Machine-learning estimates for known or invented materials (not first-principles results).

## InGaP2(112) [P-4m2] [zincblende (110)]/Sr2Nb2O7(010) [Cmc2_1] heterostructure
ML-r2SCAN+rVV10 with HSE06 band edges results
E_c(InGaP2) - E_c(Sr2Nb2O7): 1.04 eV

## Bi2O2Se(103) [I4/mmm]/AgTmS2(01-12) [R-3m] heterostructure, lattice match 2
ML-r2SCAN+rVV10 with HSE06 band edges results
remark: 4f levels left out
E_c(Bi2O2Se) - E_c(AgTmS2): -1.95 eV

## Zr3GeO8(001) [I-42m]/InBr(010) [Cmcm] heterostructure
ML-r2SCAN+rVV10 with HSE06 band edges results
E_c(Zr3GeO8) - E_c(InBr): 0.50 eV

## LaOCl(001) [P4/nmm]/GeSe(001) [Pnma] heterostructure
ML-r2SCAN+rVV10 with HSE06 band edges results
E_c(LaOCl) - E_c(GeSe): 1.36 eV

## Si(110) [Fd-3m]/Ag2BaCS4(110) [I-42m] heterostructure
ML-r2SCAN+rVV10 with HSE06 band edges results
E_c(Si) - E_c(Ag2BaCS4): -0.43 eV

## VS4(11-1) [C2/c]/MgGeAs2(100) [I-42d] heterostructure, lattice match 3
ML-r2SCAN+rVV10 with HSE06 band edges results
E_c(VS4) - E_c(MgGeAs2): 0.00 eV

## ScNiSb(110) [F-43m]/Ba3V2O8(0001) [R-3m] heterostructure
ML-r2SCAN+rVV10 with HSE06 band edges results
E_c(ScNiSb) - E_c(Ba3V2O8): -0.25 eV

## K2O(110) [Fm-3m]/In5Cl9(01-12) [R-3c] heterostructure
ML-r2SCAN+rVV10 with HSE06 band edges results
E_c(K2O) - E_c(In5Cl9): 1.64 eV

## BaHI(001) [P4/nmm]/Th3Sb4(110) [I-43d] heterostructure
ML-r2SCAN+rVV10 with HSE06 band edges results
E_c(BaHI) - E_c(Th3Sb4): 1.53 eV

## Cu3NbS4(100) [P-43m]/GaAs(100) [F-43m] heterostructure, lattice match 2
ML-r2SCAN+rVV10 with HSE06 band edges results
E_c(Cu3NbS4) - E_c(GaAs): -0.47 eV

## Pnma MgB4(101) on F-43m AlP(110)
ML-r2SCAN+rVV10 with HSE06 band edges results
E_c(MgB4) - E_c(AlP): 0.26 eV

## Fd-3m Mg2GeO4(110) on Cmcm InI(010)
ML-r2SCAN+rVV10 with HSE06 band edges results
E_c(Mg2GeO4) - E_c(InI): 0.42 eV

## B6As(0001) [R-3m]/Si(110) [Fd-3m] heterostructure, lattice match 2
ML-r2SCAN+rVV10 with HSE06 band edges results
E_c(B6As) - E_c(Si): 0.79 eV

## AgInTe2(001) [I-42d]/SnTe(100) [Fm-3m] heterostructure
ML-r2SCAN+rVV10 with HSE06 band edges results
E_c(AgInTe2) - E_c(SnTe): -0.17 eV

## I-42m Ag2ZnSnS4(110) on Fm-3m BaF2(111)
ML-r2SCAN+rVV10 with HSE06 band edges results
E_c(Ag2ZnSnS4) - E_c(BaF2): -3.59 eV

## GeTe(11-20) [R3m]/InNbO4(010) [P2/c] heterostructure, lattice match 2
ML-r2SCAN+rVV10 with HSE06 band edges results
E_c(GeTe) - E_c(InNbO4): -0.60 eV